Estimated by a model fitted to DFT

Compound; Theory; Remark; Work of separation [J/m²]
cubic RuGe(100) deposited on trirutile MgSb2O6(001); surrogate r2SCAN+rVV10; -; 2.76
hexagonal Hf2S(10-12) deposited on cubic RbBr(100); surrogate r2SCAN+rVV10; this method failed a lab check: work of separation; 0.59
cubic CoAl(110) deposited on orthorhombic ScGe(001); surrogate r2SCAN+rVV10; -; 2.76
B2 TmTl(110) deposited on trigonal CaCd2As2(0001); surrogate r2SCAN+rVV10; this method failed a lab check: work of separation; 1.36
face-centered cubic Ac(111) deposited on hexagonal TaSi2(10-10); surrogate r2SCAN+rVV10; -; 2.63
cubic ZrIr3(111) deposited on orthorhombic AuSn4(010); surrogate r2SCAN+rVV10; -; 2.63
P63/m Nb3Se4(10-10) on F-43m AlSb(110); surrogate r2SCAN+rVV10; this method failed a lab check: work of separation; 0.82
tetragonal SnO2(110) deposited on orthorhombic Sn2S3(001); surrogate r2SCAN+rVV10; -; 0.51